Learned estimates of DFT results for real and hypothetical materials (not simulated directly).

* CuAlTe2(110) [I-42d]/ZnGa2O4(110) [Fd-3m] interface, coincidence cell 2: ML-r2SCAN+rVV10 with HSE06 band edges barrier height for electrons going from the substrate to the film 0.91 eV
* Fm-3m PbSe(100) on Pnma BiCuS2(100): ML-r2SCAN+rVV10 with HSE06 band edges barrier height for electrons going from the substrate to the film -0.35 eV
* GdTaO4(010) [P2/c]/RuSi(110) [P213] interface: ML-r2SCAN+rVV10 with HSE06 band edges (remark: 4f levels left out) barrier height for electrons going from the substrate to the film 0.84 eV
* BaF2(111) [Fm-3m]/SrF2(111) [Fm-3m] interface: ML-r2SCAN+rVV10 with HSE06 band edges barrier height for electrons going from the substrate to the film -0.13 eV
* ZnSe(111)B [F-43m]/InSe(0001) [R3m] interface: ML-r2SCAN+rVV10 with HSE06 band edges barrier height for electrons going from the substrate to the film 1.88 eV
* InSe(0001) [P-6m2]/RbYS2(10-14) [R-3m] interface: ML-r2SCAN+rVV10 with HSE06 band edges barrier height for electrons going from the substrate to the film -2.36 eV
* GaP(110) [F-43m]/CaTiO3(010) [Pnma] interface: ML-r2SCAN+rVV10 with HSE06 band edges barrier height for electrons going from the substrate to the film 1.10 eV
* InAs(100) [F-43m]/CaF2(110) [Fm-3m] interface: ML-r2SCAN+rVV10 with HSE06 band edges barrier height for electrons going from the substrate to the film -3.64 eV
* BaTiO3(210) [P4mm]/TmOI(001) [P4/nmm] interface: ML-r2SCAN+rVV10 with HSE06 band edges (remark: 4f levels left out) barrier height for electrons going from the substrate to the film -0.15 eV
* R-3m RbHoSe2(0001) on I4/mmm Sr4P2O(101): ML-r2SCAN+rVV10 with HSE06 band edges (remark: 4f levels left out) barrier height for electrons going from the substrate to the film -0.15 eV
* Bi2OS2(001) [P4/nmm]/InP(100) [F-43m] interface, coincidence cell 2: ML-r2SCAN+rVV10 with HSE06 band edges barrier height for electrons going from the substrate to the film -1.09 eV
* Imma Zn2SnO4(001) [spinel (100)] on I4/mmm Ba2ZrO4(001): ML-r2SCAN+rVV10 with HSE06 band edges barrier height for electrons going from the substrate to the film -1.81 eV
* Ba3SiO5(110) [I4/mcm]/CrSBr(001) [Pmmn] interface: ML-r2SCAN+rVV10 with HSE06 band edges barrier height for electrons going from the substrate to the film 4.15 eV
* Cmcm KCuO2(110) on R-3m TlSbTe2(10-14): ML-r2SCAN+rVV10 with HSE06 band edges barrier height for electrons going from the substrate to the film 0.52 eV
* ZnS(100) [F-43m]/Sb2S3(100) [Pnma] interface, coincidence cell 2: ML-r2SCAN+rVV10 with HSE06 band edges barrier height for electrons going from the substrate to the film 1.56 eV
* NbBO4(100) [I41/amd]/Li3TaO4(001) [C2/c] interface: ML-r2SCAN+rVV10 with HSE06 band edges barrier height for electrons going from the substrate to the film -1.77 eV